Surrogate-model predictions

Q: What does ML-r2SCAN+rVV10 give for BaAc₂BeS₅ (space group I4/mcm)?
A: The hole mass is 0.8 m₀.

Task: estimate the ML-r2SCAN with HSE06 band edges result for LaOs2 on H-terminated diamond(001) (remark: this method failed a lab check).
Answer: n-type Schottky barrier 3.1 eV

Q: What does ML-r2SCAN with HSE06 band edges give for interstitial H in SrSiO3 (space group Pm-3m) (in the growth that favours it most) (remark: further charges may be stable)?
A: The defect formation energy with E_F halfway between the VBM and CBM is 1.9 eV.

Q: What does ML-HSE06+SOC give for the interface of ZnSe₀.₃₁₂₅Te₀.₆₈₇₅ with Al₀.₄₃₇₅Ga₀.₅₆₂₅Sb on a (110) InAs substrate (remark: this method failed a lab check)?
A: The conduction band offset (Al₀.₄₃₇₅Ga₀.₅₆₂₅Sb relative to ZnSe₀.₃₁₂₅Te₀.₆₈₇₅) is 0.2 eV.